crystal	space group	functional	result
LiCaP	P63mc	ML-hybrid DFT (HSE06)	optical dielectric constant 6.88
Zn₂GeTe₄	I4̄2m, No. 121	ML-DFT (r2SCAN)	high-frequency dielectric constant ε∞ (r2SCAN) 9.3
CaTi₄(PO₄)₆	R3̄, No. 148	ML-hybrid DFT (HSE06)	optical dielectric constant 3.26
Nd₂Ti₂O₅S₂	I4/mmm, No. 139	ML-hybrid DFT (HSE06)	optical dielectric constant 5.65
Mn₂P₇I	P2₁3, No. 198	ML-DFT (r2SCAN)	optical dielectric constant 13.2
LiLaTe₂	R3̄m, No. 166	ML-DFT (r2SCAN)	high-frequency dielectric constant ε∞ (r2SCAN) 7.25
MgCaSi	Pnma, No. 62	ML-DFT (r2SCAN)	optical dielectric constant 16.7
cubic Na₃Bi	-	ML-DFT (r2SCAN)	optical dielectric constant 11.0
ordered AgIn₀.₅Ga₀.₅PoSe	C2, No. 5	ML-r2SCAN and r2SCAN+rVV10	optical dielectric constant 11.8
Na3B6O10Br	R3m	ML-DFT (r2SCAN)	optical dielectric constant 2.54
Zn₁₁Al₁₄O₃₂	C2, No. 5	ML-hybrid DFT (HSE06)	optical dielectric constant 3.13
Nb₂NiAu₂F₁₃	Cm, No. 8	ML-DFT (r2SCAN)	optical dielectric constant 3.17
Gd₂Mg₂O₅	P6₃22, No. 182	ML-DFT (r2SCAN)	optical dielectric constant 3.85
Rb₂(OH)I	P2₁/m, No. 11	ML-hybrid DFT (HSE06)	optical dielectric constant 2.62
MgTa₂O₆	P3̄1m, No. 162	ML-DFT (r2SCAN)	high-frequency dielectric constant ε∞ (r2SCAN) 4.29
La₃Cr₂O₁₀	P1, No. 1	ML-HSE06, on the structure from r2SCAN+U	optical dielectric constant 4.28
RuNbO4	C2/m	ML-r2SCANh	optical dielectric constant 7.24
Ca₃Si₃Ge₆As₁₄	I4̄2d, No. 122	ML-hybrid DFT (HSE06)	optical dielectric constant 11.7
NaCu2O2	Pnma	ML-r2SCAN+U and HSE06	optical dielectric constant 4.63
CaHf₂SnO₆	Amm2, No. 38	ML-DFT (r2SCAN)	optical dielectric constant 4.56
BaCoPoO₆	C2, No. 5	ML-hybrid DFT (HSE06)	optical dielectric constant 4.59
MgSnAs2	I-42d	ML-HSEsol	optical dielectric constant 9.2
Ca₄BiNTe	I4mm, No. 107	ML-r2SCAN and r2SCAN+rVV10	optical dielectric constant 7.50
LiCu₂B₃S₆	I4̄2d, No. 122	ML-hybrid DFT (HSE06)	optical dielectric constant 6.17